Properties predicted by machine learning (not calculations).

ML-r2SCAN+rVV10 with HSE06 band edges run on Sc2TeSe2 [Immm], nitrogen-for-tellurium substitution (N_{Te}) (remark: further charges may be stable) finished: (0/-) CTL above the VBM = 0.00 eV
ML-HSE06 run on Na2ZnSnTe4 [I-42m], sodium-site vacancy (V_{Na}) (remark: further charges may be stable) finished: (0/-) CTL above the VBM = 0.05 eV
ML-r2SCAN with HSE06 band edges run on SrB2O4 [Pbcn], nitrogen-for-oxygen substitution (N_{O}) (remark: further charges may be stable) finished: (0/-) CTL above the VBM = 3.05 eV
ML-HSE06 run on BaSi4O9 [P321], Ga on Si's site (remark: further charges may be stable) finished: (0/-) CTL above the VBM = 1.03 eV